Learned estimates of DFT results for known or invented materials:

Within ML-DFT-r2SCAN, amorphous SiO2/HfO2 with a mixed-oxide dipole layer (50% La, 50% W, 3.6×10¹⁴ cations/cm²) (remark: a learned potential made the glass; this method failed a lab check; the HfO2 is largely crystalline) is found to have a threshold voltage shift of -0.418 V. A dilute Ni solute in Ta (space group Im-3m) was studied in ML-DFT-r2SCAN, where its solution energy E_sol (elemental solute reference) equals 0.19 eV. Within ML-DFT-r2SCAN, the (130) facet of CaBiO2Cl (space group Cmcm) is found to have a γ_surf of 0.48 J/m^2. Within an ML model of the study of adsorption in HSE06 (starting from r2SCAN's structures), the (301) surface of BeGa2S4 (space group I-4) is found to have a ΔE_C* (HSE06) of 4.49 eV.